# Neural-network predictions for possibly hypothetical materials (not first-principles results)

According to ML-r2SCAN+rVV10, C13H12Sr4O (P-1) has an estimated bandgap of 2.91 eV.
At the ML-r²SCAN level, Ag2MnSi (P4/nmm) shows an estimated bandgap of 0.00 eV.
According to ML-r²SCAN, C2 Ga1 In4 Sb1 (P-6m2) has an estimated bandgap of 0.00 eV.
At the ML-r2SCAN+U level, Cd1 Cu2 Nb2 O8 (C2/m) shows an estimated bandgap of 2.11 eV.